Compound  Space group  Functional  Remark  Predicted band gap E_g [eV]
As2 H2 Li1 O7  C2/c  ML-HSE06  -  5.73
Ag2 Br6 Cr1  P-1  ML-HSE06  -  0.00
Bi1 F6 K2 Tl1  R3  ML-HSE06  -  5.20
Ga1 O6 Sc3  P2/m  ML-G0W0 with spin-orbit coupling  -  5.96
Cd3 Hg1 Te5  I-42m  ML-DD-RSH-CAM with spin-orbit coupling  -  1.11
Ga1 I1 Ni1 O12 Si3  P212121  ML-HSE06  -  3.71
Li1 Mg2 Nb3 O12 Rb1 Rh1  P-1  ML-HSE06  -  3.72
In2 Te6 Zn3  Cm  ML-HSE06  -  1.48
La4 Te3  I-43d  ML-HSE06  -  0.00
B3 S6 Sc1  P21/m  ML-HSE06  -  1.76
Ag1 Bi1 Ge2 O6  C2/c  ML-HSE06  -  3.76
Cl8 Cs1 Ni2 Tl1  P-1  ML-HSE06  -  2.68
TiAgIn  F-43m  ML-HSE06  -  0.48
Hg1 Se3 Zn2  Imm2  ML-G0W0 with spin-orbit coupling  -  1.39
Mg5 Sb3  Cm  ML-HSE06  -  0.27
Co3 Ir8 Li21  P-6m2  ML-HSE06  -  0.00
F1 Pr1 Se1  P4/nmm  ML-HSE06  4f levels left out  1.78
As2 Cr1 O2 Ru1  P-1  ML-HSE06  -  0.00
Ag1 Br4 Cr1  Cmmm  ML-HSEsol  -  1.27
Al1 Cr2 O6  I-43m  ML-HSE06  -  1.54
Cl1 Li23 O36 Zr12  P1  ML-HSE06  -  5.04
O13 Sc2 Te5  P-1  ML-HSE06  -  4.12
Cu1 Ir1 O4 Ti1  P4122  ML-HSE06  -  1.83
F9 O1 Sb1 W1  P4/n  ML-HSE06  -  6.15